Surrogate-model predictions for materials that may not exist (not calculations).

ML-r2SCAN+rVV10 shifted to the HSE06 gap run on tetragonal KBaNpS4 (#107) finished: refractive index at 589 nm (across c) = 2.74
ML-r2SCAN shifted to the HSE06 gap run on SrZrF6 (P-31c) finished: refractive index at 589 nm (across c) = 1.43